Learned estimates of DFT results for known or invented materials (not simulated directly).

ML-r²SCAN+rVV10 run on monolayer GaS on Cu3Au(111) finished: rigid work of separation = 0.50 J/m2
ML-r²SCAN+rVV10 run on monolayer ZrSe3 on Cu3Au(111) finished: rigid work of separation = 1.33 J/m2
ML-r²SCAN+rVV10 run on ML tin diselenide contacted by hafnium nitride (100) finished: rigid work of separation = 2.98 J/m2
ML-r²SCAN+rVV10 run on ML α-In2Se3 (tetrahedral indium down) contacted by titanium(10-10) finished: rigid work of separation = 6.27 J/m2
ML-r²SCAN+rVV10 run on monolayer PtSe2 on AuIn2(111) finished: rigid work of separation = 0.58 J/m2
ML-r²SCAN+rVV10 run on ML platinum ditelluride contacted by PdBi2 finished: rigid work of separation = 0.46 J/m2
ML-r²SCAN+rVV10 run on ML zirconium trisulfide contacted by platinum ditelluride finished: rigid work of separation = 0.30 J/m2
ML-r²SCAN+rVV10 run on ML antimony telluride contacted by tantalum carbide (100) finished: rigid work of separation = 0.75 J/m2
ML-r²SCAN+rVV10 run on monolayer PtSe2 on TiN(100) finished: rigid work of separation = 1.02 J/m2
ML-r²SCAN+rVV10 run on ML MoSi2N4 contacted by Ti3C2Cl2 finished: rigid work of separation = 0.29 J/m2
ML-r²SCAN+rVV10 run on monolayer WSSe (Se side down) on TiC(100) finished: rigid work of separation = 0.42 J/m2
ML-r²SCAN+rVV10 run on ML bismuth oxybromide contacted by palladium(100) finished: rigid work of separation = 0.80 J/m2